Surrogate-model predictions

Pnnm OsAs2 (101) on P4/nmm AcOCl (001) by ML-predicted r2SCAN+rVV10 -> work per unit area to separate the interface into two free surfaces 0.8 J/m2